crystal	space group	system	functional	ionization energy [eV]
LiMnPaS₄	Imma	(0 1 1) facet, from the bulk band edges	ML-HSE06	5.62